TiSi2 (001) [Cmcm] grown on rhombohedral CdCl2 (0001) | ML-r2SCAN+rVV10 (remark: this method failed a lab check) | W_sep 0.26 J/m2
cubic NbC (100) grown on cubic Si (111) | ML-r2SCAN+rVV10 (remark: this method failed a lab check) | W_sep 2.03 J/m2